Estimates, from a fitted model

# ML-estimated bulk modulus [GPa]; ML-estimated formation enthalpy per atom [eV atom⁻¹]
Hf2NC = 270 -1.60
Zr2IrS = 170 -1.30
SrNi2Se3 = 50 -0.92
Mg2V2BiBO10 = 80 -2.47
Hf2N2O = 210 -2.47
Ni0.85Mn0.15Bi2Te4 (R-3m, #166) = 36 -0.22
C6I4O2 = 11 0.03
Si6H4O7Sr = 34 -1.84